Surrogate-model predictions

1. HfZrO4 (Pc), nearest-neighbor pair of N in place of one O atom and Cu substituting for Zr, an ordered alloy: ML-HSE06 complex binding energy for total charge +1 2.77 eV
2. alpha-Al2O3 (R-3c), Ba on Al's site next to Zn on Al's site: ML-estimated HSE06 (remark: shallow levels aren't counted) +1/0 level, VBM-referenced 0.92 eV
3. monoclinic HfO2 (P21/c), Ca on Hf's site next to Mo on Hf's site: ML-HSE06 (remark: shallow levels aren't counted) position of the 0/-1 level above the VBM 3.09 eV
4. monoclinic ZrO2 (P21/c), substitutional Se on the O sublattice next to the O vacancy: ML-HSE06 neutral-state association energy 0.51 eV
5. α-quartz SiO2 (P3221), sulfur atom occupying an oxygen site beside arsenic replacing an oxygen atom: ML-predicted HSE06 neutral binding energy 0.67 eV